HfGa3 on Ge(111) / ML-r2SCAN / γ_int 0.96 J/m^2
LaGa2/CdTe(110) / ML-r2SCAN / γ_int -0.16 J/m^2
Ag/GaP(110) / ML-r2SCAN / γ_int 1.03 J/m^2
Ni2In/InAs(110) / ML-r2SCAN / γ_int 0.38 J/m^2
HfSi/ZnO(0001) / ML-r2SCAN / γ_int -2.34 J/m^2
YTe/Si(110), with interfacial Pd / ML-r2SCAN / γ_int 0.07 J/m^2
NiSb/InAlAs2(001) / ML-r2SCAN / γ_int 0.90 J/m^2
Ti2Ga/GaSb(100) / ML-r2SCAN / γ_int 0.73 J/m^2
Pt2Si/GaP(100) / ML-r2SCAN / γ_int 0.84 J/m^2
TiZn2 on β-Ga2O3(001) / ML-r2SCAN / γ_int -0.80 J/m^2
Ca2N/6H-SiC(0001) / ML-r2SCAN / γ_int 1.15 J/m^2
Rh2Sn/H-terminated diamond(111) / ML-r2SCAN / γ_int 0.08 J/m^2